ML-r2SCAN gives K2BaAsH (Cmcm) a mean electron effective mass of 0.55 m_e. ML-r2SCAN predicts that OsSbAs (Pmn21) has a mean electron effective mass of 0.80 m_e. ML-r²SCAN+rVV10 gives orthorhombic lithium zinc chloride (LiZn2Cl5) (Cmcm) a mean electron effective mass of 0.48 m_e. ML-r2SCAN gives triclinic Li2C2O4·8H2O (P-1) a mean electron effective mass of 5.7 m_e. ML-r2SCAN gives Ag2ThTeO6 (Fm-3m) a mean electron effective mass of 0.37 m_e. ML-r2SCAN gives orthorhombic Rb2SOF4 (Cmcm) a mean electron effective mass of 3.1 m_e. ML-r²SCAN+rVV10 gives trigonal bismuth aluminum telluride (BiAl3Te6) (P-31m) a mean electron effective mass of 0.47 m_e. ML-r2SCAN gives orthorhombic RbBa(BH4)3 (P21212) a mean electron effective mass of 1.38 m_e.